At the ML-r2SCAN+rVV10 level, a film of bct In(001) on cubic TiW(100) [bcc (100)] (remark: this method failed a lab check) shows a work of separation of 2.85 J/m².
According to ML-r2SCAN+rVV10, a film of triclinic HfZrO₄(001) [baddeleyite (001)] on rhombohedral MgCN₂(01-12) (remark: this method failed a lab check) has a work of separation of 1.19 J/m².
According to ML-r2SCAN+rVV10, a film of cubic GaN(110) on cubic SrTe(100) (remark: this method failed a lab check) has a work of separation of 0.73 J/m².
At the ML-r2SCAN+rVV10 level, a film of zinc-blende AgI(100) on hexagonal WC(10-10) (remark: this method failed a lab check) shows a work of separation of 0.69 J/m².
At the ML-r2SCAN+rVV10 level, a film of CsCl-type PrMg(100) on cubic pyrochlore Ca₂Nb₂O₇(110) (remark: this method failed a lab check) shows a work of separation of 2.11 J/m².
At the ML-r2SCAN+rVV10 level, a film of cubic GaSb(110) on tetragonal GeO₂(100) (remark: this method failed a lab check) shows a work of separation of 0.53 J/m².
At the ML-r2SCAN+rVV10 level, a film of cubic MgPd(100) on orthorhombic YF₃(010) (remark: this method failed a lab check) shows a work of separation of 0.52 J/m².
At the ML-r2SCAN+rVV10 level, a film of orthorhombic Ba₃P₄(010) on orthorhombic MoP₂(010) (remark: this method failed a lab check) shows a work of separation of 0.97 J/m².